At the ML-r²SCAN level, amorphous Fe64Hf25Co11 (remark: a learned potential made the glass; the modulus is about 15% above a fully relaxed glass's) shows a Young's modulus of 130 GPa.
At the ML-r²SCAN level, a-Co-P-Ge-Zr (14 at.% P, 14 at.% Ge and 10 at.% Zr, balance Co) (remark: a learned potential made the glass; the modulus is about 15% above a fully relaxed glass's) shows a Young's modulus of 152 GPa.
According to ML-r2SCAN+rVV10, non-crystalline Se-Ge-Nb (23 at.% Ge and 17 at.% Nb, balance Se) (remark: a learned potential made the glass) has a Young's modulus of 23.5 GPa.
At the ML-r2SCAN+rVV10 level, non-crystalline boron silicon germanium oxide (B₀.₃₇Si₀.₃₆Ge₀.₂₇O₁.₈₁₅) (remark: a learned potential made the glass) shows a Young's modulus of 41.8 GPa.
According to ML-r²SCAN, amorphous Fe65B22Zr13 (remark: a learned potential made the glass; the modulus is about 15% above a fully relaxed glass's) has a Young's modulus of 156 GPa.
At the ML-r2SCAN+rVV10 level, non-crystalline lanthanum titanium tellurium oxide (La₀.₅₃Ti₀.₃₂Te₀.₁₅O₁.₇₃₅) (remark: a learned potential made the glass) shows a Young's modulus of 78 GPa.
According to ML-r2SCAN+rVV10, amorphous Si52B35Na13 oxide (remark: a learned potential made the glass) has a Young's modulus of 44.6 GPa.
According to ML-r2SCAN+rVV10, non-crystalline Se-Sb-Ge-In (29 at.% Sb, 22 at.% Ge and 17 at.% In, balance Se) (remark: a learned potential made the glass) has a Young's modulus of 36.1 GPa.
At the ML-r2SCAN+rVV10 level, non-crystalline S-Ge-Te (25 at.% Ge and 17 at.% Te, balance S) (remark: a learned potential made the glass) shows a Young's modulus of 14.9 GPa.
At the ML-r2SCAN+rVV10 level, amorphous Al41Hf33Si18Ti8 oxide (remark: a learned potential made the glass) shows a Young's modulus of 127 GPa.
According to ML-r2SCAN+rVV10, non-crystalline Zr-Te-Se-Sb (25 at.% Te, 19 at.% Se and 5 at.% Sb, balance Zr) (remark: a learned potential made the glass) has a Young's modulus of 64 GPa.
According to ML-r2SCAN+rVV10, non-crystalline Sb-Te-Si-Ge (40 at.% Te, 9 at.% Si and 6 at.% Ge, balance Sb) (remark: a learned potential made the glass) has a Young's modulus of 24.2 GPa.
At the ML-r2SCAN+rVV10 level, non-crystalline zirconium silicon lanthanum oxide (Zr₀.₅₄Si₀.₂₅La₀.₂₁O₁.₈₉₅) (remark: a learned potential made the glass) shows a Young's modulus of 104 GPa.
At the ML-r2SCAN+rVV10 level, amorphous Si94Co6 oxynitride with 42% N (remark: a learned potential made the glass) shows a Young's modulus of 144 GPa.
At the ML-r2SCAN+rVV10 level, amorphous Sr69Hf31 oxynitride with 43% N (remark: a learned potential made the glass) shows a Young's modulus of 64 GPa.
According to ML-r2SCAN+rVV10, non-crystalline S-Sb-Se (37 at.% Sb and 9 at.% Se, balance S) (remark: a learned potential made the glass) has a Young's modulus of 20.1 GPa.
At the ML-r²SCAN level, a-Fe-Zr-B-Al (20 at.% Zr, 20 at.% B and 7 at.% Al, balance Fe) (remark: a learned potential made the glass; the modulus is about 15% above a fully relaxed glass's) shows a Young's modulus of 140 GPa.
At the ML-r2SCAN+rVV10 level, non-crystalline S-Se-Ta (31 at.% Se and 24 at.% Ta, balance S) (remark: a learned potential made the glass) shows a Young's modulus of 30.2 GPa.
According to ML-r2SCAN+rVV10, non-crystalline O-Ta-H (40 at.% Ta and 9 at.% H, balance O, 2.616 g/cc) (remark: a learned potential made the glass) has a Young's modulus of 192 GPa.
According to ML-r2SCAN+rVV10, amorphous Zn82Bi12Ge6 oxide (remark: a learned potential made the glass) has a Young's modulus of 77 GPa.
At the ML-r2SCAN+rVV10 level, non-crystalline boron zinc tungsten oxide (B₀.₅₁Zn₀.₂₈W₀.₂₁O₁.₆₇₅) (remark: a learned potential made the glass) shows a Young's modulus of 46.4 GPa.
At the ML-r2SCAN+rVV10 level, amorphous Ge16Sb26Te45S13 (remark: a learned potential made the glass) shows a Young's modulus of 21.7 GPa.
According to ML-r2SCAN+rVV10, non-crystalline S-In-Hf-Si (35 at.% In, 16 at.% Hf and 6 at.% Si, balance S) (remark: a learned potential made the glass) has a Young's modulus of 45.6 GPa.
According to ML-r2SCAN+rVV10, non-crystalline yttrium silicon hafnium aluminum oxide (Y₀.₅₁Si₀.₂₂Hf₀.₁₆Al₀.₁₁O₁.₆₉) (remark: a learned potential made the glass) has a Young's modulus of 112 GPa.
According to ML-r2SCAN+rVV10, non-crystalline Al₃₇.₅P₅.₁O₃₃.₈N₂₃.₅ (remark: a learned potential made the glass) has a Young's modulus of 188 GPa.
At the ML-r2SCAN+rVV10 level, non-crystalline Sb-Se-S (37 at.% Se and 5 at.% S, balance Sb) (remark: a learned potential made the glass) shows a Young's modulus of 24.3 GPa.
According to ML-r2SCAN+rVV10, non-crystalline hafnium germanium lutetium oxide (Hf₀.₅Ge₀.₃Lu₀.₂O₁.₉) (remark: a learned potential made the glass) has a Young's modulus of 115 GPa.
According to ML-r2SCAN+rVV10, amorphous Hf79Nb21 oxynitride with 63% N (remark: a learned potential made the glass) has a Young's modulus of 163 GPa.
At the ML-r2SCAN+rVV10 level, non-crystalline titanium lead oxide (Ti₀.₆₈Pb₀.₃₂O₁.₆₈) (remark: a learned potential made the glass) shows a Young's modulus of 72 GPa.
According to ML-r2SCAN+rVV10, non-crystalline C-La-H-N (29 at.% La, 10 at.% H and 7 at.% N, balance C, 2.060 g/cc) (remark: a learned potential made the glass) has a Young's modulus of 84 GPa.
At the ML-r2SCAN+rVV10 level, non-crystalline Ga-La-P-O (cation ratio Ga:La:P = 88:6:6) (remark: a learned potential made the glass) shows a Young's modulus of 104 GPa.
According to ML-r2SCAN+rVV10, non-crystalline N-B (49 at.% B, balance N, 2.853 g/cc) (remark: a learned potential made the glass) has a Young's modulus of 402 GPa.